Surrogate-model predictions

With ML-estimated r2SCAN+rVV10, we obtain for Sc(0001) on ZrO2(001) (baddeleyite structure) (remark: this method failed a lab check: a work of adhesion's change between two substrates) an interface separation energy of 2.7 J m⁻².
Calculations on the Cu3Au-type NbIr3(100)/tetragonal MoSi2(110) interface with ML-estimated r2SCAN+rVV10 yield a work of separation per unit area of 5.3 J m⁻².
Calculations on the orthorhombic LaYO3(100)/monoclinic BiSe2(100) interface with ML-estimated r2SCAN+rVV10 yield a work of separation per unit area of 1 J m⁻².
With ML-estimated r2SCAN+rVV10, we obtain for the tetragonal BaTiO3(110)/orthorhombic ZrGeTe4(010) interface a work of separation per unit area of 0.4 J m⁻².
Calculations on the orthorhombic CuSbS2(001)/cubic NaBr(100) interface with ML-estimated r2SCAN+rVV10 yield a work of separation per unit area of 0.2 J m⁻².
With ML-estimated r2SCAN+rVV10, we obtain for the TiSi2(001) [Fddd]/cubic GaAs(111)A interface (remark: this method failed a lab check: work of separation) a work of separation per unit area of 1.5 J m⁻².
With ML-estimated r2SCAN+rVV10, we obtain for Fm-3m PtSn2(111) on I4/mcm TlSe(100) (remark: this method failed a lab check: work of separation) a work of separation per unit area of 0.7 J m⁻².
With ML-estimated r2SCAN+rVV10, we obtain for the hexagonal Ta2AlC(0001)/hexagonal Nb3S4(10-10) interface a work of separation per unit area of 2.7 J m⁻².
Calculations on the cubic LaZn(110)/cubic LuPd(110) interface with ML-estimated r2SCAN+rVV10 yield a work of separation per unit area of 2 J m⁻².
With ML-estimated r2SCAN+rVV10, we obtain for La(111) on YPO4(100) (zircon structure) (remark: this method failed a lab check: a work of adhesion's change between two substrates) an interface separation energy of 1.2 J m⁻².
With ML-estimated r2SCAN+rVV10, we obtain for the tetragonal PaAs2(001)/cubic Laves phase MgCu2(100) interface a work of separation per unit area of 1.8 J m⁻².
Calculations on the body-centered cubic Mo(110)/tetragonal Ta3B2(100) interface with ML-estimated r2SCAN+rVV10 yield a work of separation per unit area of 5.3 J m⁻².